Rough figures, taken from calculations and perturbed at random.

The short answer is that the approximate r2SCAN maximum saddle-point energy of jumps in which the solute moves for v_O-mediated F_O diffusion in zircon-type ZrSiO4 (I41/amd, no. 141, q = +1) (remark: At the highest saddle the closed shell isn't the lowest electronic state) is about 4.0 eV.
If you need the maximum saddle-point energy of jumps in which the solute moves for v_Si-mediated O_Si diffusion in Si (q = -1, unpaired electrons: 1) (remark: The program warned of excitonic_instability at the lowest form or on the highest hop, so an electronic state may not be the lowest; In HSE06 the form with 3 unpaired electrons is 0.09 eV lower, and its own barrier is 2.28 eV), approximate r2SCAN gives 1.10 eV.
The table lists the approximate r2SCAN maximum saddle-point energy of jumps in which the solute moves for Be migration by the vacancy mechanism in GaSb (F-43m, zinc-blende, on Ga's site, paired with a vacancy of Ga, charge -4) (remark: The guest and the vacancy have formal charges of one sign, so they may repel, and be kept together only by the definition) as 2.3 eV.
Turning to v_Ta-mediated Ru_Ta diffusion in bcc Ta (Im-3m, no. 229), the approximate r2SCAN maximum saddle-point energy of jumps in which the solute moves amounts to about 2.0 eV.
We consider Bi migration by the vacancy mechanism in C (Fd-3m, diamond-cubic, on C's site, paired with a vacancy of C, charge -1) (remark: r2SCAN's barrier changed by -0.99 eV from the smaller supercell to the larger, so it may not be converged in the cell's size), for which the approximate HSE06 maximum saddle-point energy of jumps in which the solute moves is about 10.2 eV.
The approximate HSE06 prediction for the maximum saddle-point energy of jumps in which the solute moves of v_Te-mediated P_Te diffusion in ZnTe (q = +1) is 2.15 eV.
According to approximate r2SCAN, the maximum saddle-point energy of jumps in which the solute moves for v_Sn-mediated Zr_Sn diffusion in rutile SnO2 (P42/mnm, no. 136, q = -4) equals about 3.72 eV.
For the maximum saddle-point energy of jumps in which the solute moves of Fe migration by the vacancy mechanism in Sc2O3 (Ia-3, bixbyite, on Sc's site, paired with a vacancy of Sc, charge -3, unpaired electrons: 5), approximate r2SCAN yields 1.6 eV.
In the case of N migration by the vacancy mechanism in WSe2 (P63/mmc, bulk 2H, on Se's site, paired with a vacancy of Se, charge -1), the maximum saddle-point energy of jumps in which the solute moves from approximate HSE06 is 2.8 eV.
